Output of a DFT surrogate for known or invented materials

Crystal & Functional & Remark & Estimated Tauc gap [eV] \\
\hline
S-Te-Ge-Si glass (22 at.% Te, 15 at.% Ge and 5 at.% Si, balance S) & ML-r2SCAN with HSE06's shift & a learned potential made the glass; this method failed a lab check & 1.32 \\
Al-Si-Mg-O glass (cation ratio Al:Si:Mg = 85:10:5) & ML-r2SCAN with HSE06's shift & a learned potential made the glass; this method failed a lab check & 5.61 \\
amorphous B61Ba39 oxide & ML-r2SCAN with HSE06's shift & a learned potential made the glass; this method failed a lab check & 6.03 \\
calcium niobium oxide glass (Ca0.68Nb0.32O1.48) & ML-r2SCAN with HSE06's shift & a learned potential made the glass; this method failed a lab check & 4.76 \\
zirconium magnesium hafnium oxide glass (Zr0.39Mg0.36Hf0.25O1.64) & ML-r2SCAN with HSE06's shift & a learned potential made the glass; this method failed a lab check & 5.37 \\
Al-Mg-Si-O glass (cation ratio Al:Mg:Si = 76:13:11) & ML-r2SCAN with HSE06's shift & a learned potential made the glass; this method failed a lab check & 5.51 \\
amorphous Co62Al27Cr11 oxide & ML-r2SCAN with HSE06's shift & a learned potential made the glass; this method failed a lab check & 3.71 \\
amorphous Hf44Si41Al9Zr6 oxide & ML-r2SCAN with HSE06's shift & a learned potential made the glass; this method failed a lab check & 5.80 \\
Se-Ti-Si glass (17 at.% Ti and 15 at.% Si, balance Se) & ML-r2SCAN with HSE06's shift & a learned potential made the glass; this method failed a lab check & 1.64 \\
amorphous Hf84Zr9Lu4Si3 oxide & ML-r2SCAN with HSE06's shift & a learned potential made the glass; this method failed a lab check & 5.42 \\
amorphous C66Y24Hf10 oxide & ML-r2SCAN with HSE06's shift & a learned potential made the glass; this method failed a lab check & 6.01 \\
amorphous Zr68Sr32 oxynitride with 50% N & ML-r2SCAN with HSE06's shift & a learned potential made the glass; this method failed a lab check & 3.04 \\
tin lutetium oxide glass (Sn0.73Lu0.27O1.865) & ML-r2SCAN with HSE06's shift & a learned potential made the glass; this method failed a lab check & 2.74 \\
Se-In-Ge glass (29 at.% In and 25 at.% Ge, balance Se) & ML-r2SCAN with HSE06's shift & a learned potential made the glass; this method failed a lab check & 0.58 \\
Sn-Sb-Se glass (25 at.% Sb and 10 at.% Se, balance Sn) & ML-r2SCAN with HSE06's shift & a learned potential made the glass; this method failed a lab check & 0.27 \\
Se-Ge-Mg glass (34 at.% Ge and 8 at.% Mg, balance Se) & ML-r2SCAN with HSE06's shift & a learned potential made the glass; this method failed a lab check & 1.52 \\
boron aluminum silicon oxide glass (B0.4Al0.37Si0.23O1.615) & ML-r2SCAN with HSE06's shift & a learned potential made the glass; this method failed a lab check & 6.92 \\
Al-Si-La-Hf-O glass (cation ratio Al:Si:La:Hf = 78:12:7:3) & ML-r2SCAN with HSE06's shift & a learned potential made the glass; this method failed a lab check & 6.36 \\
La29.1Si8.6Ba5.1O39.4N17.7 glass & ML-r2SCAN with HSE06's shift & a learned potential made the glass; this method failed a lab check & 3.25 \\
amorphous La oxynitride with 30% N & ML-r2SCAN with HSE06's shift & a learned potential made the glass; this method failed a lab check & 2.82 \\
amorphous Ge8W14Se78 & ML-r2SCAN with HSE06's shift & a learned potential made the glass; this method failed a lab check & 1.57 \\
amorphous Nb29Al26Ti24Si21 oxide & ML-r2SCAN with HSE06's shift & a learned potential made the glass; this method failed a lab check & 4.33 \\
silicon aluminum germanium oxide glass (Si0.63Al0.24Ge0.13O1.88) & ML-r2SCAN with HSE06's shift & a learned potential made the glass; this method failed a lab check & 5.74 \\
Al27.7Hf12.4O46.7N13.2 glass & ML-r2SCAN with HSE06's shift & a learned potential made the glass; this method failed a lab check & 4.47 \\
Te-Ge-Se-Si glass (25 at.% Ge, 25 at.% Se and 8 at.% Si, balance Te) & ML-r2SCAN with HSE06's shift & a learned potential made the glass; this method failed a lab check & 0.81 \\
aluminum lithium silicon oxide glass (Al0.44Li0.36Si0.2O1.24) & ML-r2SCAN with HSE06's shift & a learned potential made the glass; this method failed a lab check & 5.92 \\
amorphous Au63Na37 oxide & ML-r2SCAN with HSE06's shift & a learned potential made the glass; this method failed a lab check & 3.03 \\
amorphous Zn78W13In9 oxide & ML-r2SCAN with HSE06's shift & a learned potential made the glass; this method failed a lab check & 3.05 \\
Hf-Nb-O glass (cation ratio Hf:Nb = 78:22) & ML-r2SCAN with HSE06's shift & a learned potential made the glass; this method failed a lab check & 4.38 \\
O-As-Ge glass (15 at.% As and 9 at.% Ge, balance O) & ML-r2SCAN with HSE06's shift & a learned potential made the glass; this method failed a lab check & 4.43 \\
Si-Te-Se glass (25 at.% Te and 18 at.% Se, balance Si) & ML-r2SCAN with HSE06's shift & a learned potential made the glass; this method failed a lab check & 1.34 \\
amorphous Ge40Se40In20 & ML-r2SCAN with HSE06's shift & a learned potential made the glass; this method failed a lab check & 0.46 \\